Within ML-r²SCAN+rVV10 with HSE06 band edges, the SrF2 (111) (Fm-3m)/LiF (100) (Fm-3m) heterojunction is found to have a valence offset (film less substrate) of 0.11 eV.
orthorhombic ordered Ga0.5Al0.5O (210) [Pna2_1] was studied in ML-RPBE, where its adsorption energy of CO by RPBE equals -0.39 eV.
silicon niobium oxide glass (Nb/(Si+Nb) = 0.05) was studied in ML-r²SCAN (remark: a learned potential made the glass), where its static dielectric constant equals 3.99.
orthorhombic Ba4GeTe3 [Pmmm] was studied in ML-HSE06, where its estimated band gap equals 0.57 eV.
Within ML-r²SCAN with HSE06's shift, amorphous Ti67Ta33 oxide (remark: a learned potential made the glass; this method failed a lab check) is found to have an estimated Tauc gap of 4.14 eV.
monoclinic cadmium magnesium sulfide Cd2Mg11S12 [C2/c] was studied in ML-r²SCAN, where its formation energy equals -1.46 eV/atom.
Within ML-r²SCAN+rVV10, tetragonal ordered Ba0.8Ca0.2Te [I4/m] is found to have an estimated band gap of 1.93 eV.
Sr3CuSOF6 [C2/m] was studied in ML-r²SCAN (remark: without LO-TO splitting), where its highest zone-center phonon equals 947 cm-1.
Within ML-r²SCAN, ScSbIr2Pd2 [Cmmm] is found to have a plasma frequency of 3.98 eV.
Within ML-r²SCAN, monoclinic BaBiBO4 (100) [P2_1/m] (from the bulk band edges) is found to have an ionization potential of 5.34 eV.
Within ML-r²SCAN+rVV10, TiGeLaOx glass (Ti:Ge:La = 62:24:14) (remark: a learned potential made the glass) is found to have a formation energy of -3.01 eV/atom.
the β-Al1.25In0.25Ga0.5O3–β-Al0.75In0.5Ga0.75O3 heterointerface grown on β-In0.25Ga1.75O3(010) was studied in an ML model of a dielectric-dependent hybrid with spin–orbit coupling (remark: this method failed a lab check), where its hole barrier from the first layer into the second equals -0.14 eV.
Ge–Si–Te–Se glass (9 at.% Ge, 41 at.% Si, 25 at.% Te and 25 at.% Se) was studied in ML-r²SCAN+rVV10 (remark: a learned potential made the glass), where its Young's modulus equals 29.3 GPa.
Within ML-r²SCAN+rVV10 with HSE06 band edges, Ni on Mg's site in MgCdSb4 [C2221] (in the growth that favours it most) (remark: further charges may be stable) is found to have a formation energy with Fermi level in mid gap of 1.33 eV.
Within ML-HSE06, O on As's site in Ba10As2Se7 [P21/c] (remark: further charges may be stable) is found to have a transition level above valence band (+1/0) of 1.54 eV.
Li_{Be} in orthorhombic zinc beryllium oxide Zn2BeO3 [Imm2] was studied in ML-r²SCAN with HSE06 band edges (remark: further charges may be stable), where its transition level above valence band (0/-1) equals 0.66 eV.
The (001) surface of CsH3P2O6 [P-1] was studied in ML-r²SCAN+rVV10, where its surface energy equals 0.24 J/m2.
Within ML-r²SCAN, tetragonal yttrium iridium aluminum silicide Y2Ir4AlSi3 [P-4m2] is found to have a shear modulus of 56 GPa.
Within ML-HSE06 with spin–orbit coupling, the InxGa1−xAs (x = 0.5)–In0.25Al0.5625Ga0.1875As heterointerface grown on InP(001) (remark: this method failed a lab check) is found to have a hole barrier from the first layer into the second of 0.22 eV.
Within ML-r²SCAN+rVV10, BL YTe2S (remark: this method failed a lab check) is found to have a work of separation of 0.390 J/m².
Within ML-r²SCAN+rVV10 with HSE06 band edges, a film of Pt (100) (Fm-3m) on InSb (110) (F-43m) (remark: this method failed a lab check) is found to have an electron barrier of -0.23 eV.
Within ML-r²SCAN, monoclinic RbGdBP2O8(OH) [P2_1/c] is found to have an electron effective mass of 42 m_e.
the AlSb–In0.875Ga0.125As0.1875P0.8125 heterointerface grown on InP(001) was studied in ML-HSE06 with spin–orbit coupling (remark: this method failed a lab check), where its hole barrier from the first layer into the second equals 0.78 eV.
Within ML-r²SCAN, W–Ir–Au glass (65 at.% W, 32 at.% Ir and 3 at.% Au) (remark: a learned potential made the glass) is found to have a density of 16.65 g/cm³.
Al_{Ga} in monoclinic ordered Ga0.5Al0.5F2 [C2/m] (growth conditions giving the lowest defect formation energy) was studied in ML-r²SCAN with HSE06 band edges (remark: further charges may be stable), where its formation energy with Fermi level in mid gap equals 2.98 eV.
monoclinic BaZnB2O5 [C2] was studied in ML-r²SCAN, where its estimated band gap equals 4.29 eV.
Within ML-r²SCAN, Si-Mg-O-N glass (cation ratio Si:Mg = 88:12, N/(N+O) = 0.21) (remark: a learned potential made the glass) is found to have a formation energy of -2.45 eV/atom.
CoAl(110) on C(001) (diamond structure) was studied in ML-r²SCAN+rVV10 (remark: this method failed a lab check), where its work of separation equals 3.42 J/m².
Within ML-r²SCAN, Ir and Ba on each other's sites in Ba4IrO6 [R-3c] (charge: 0) is found to have an energy to exchange two nearby atoms of 3.32 eV.
Within ML-r²SCAN with HSE06's shift, NbHfOx glass (Nb:Hf = 71:29) (remark: a learned potential made the glass; this method failed a lab check) is found to have an estimated Tauc gap of 4.24 eV.
Li2CaThS4 [P2/m] was studied in ML-r²SCAN, where its electronic permittivity equals 5.12.
monoclinic intermetallic Mg4AgAu (11-1) [C2/c] was studied in ML-r²SCAN, where its work function equals 3.64 eV.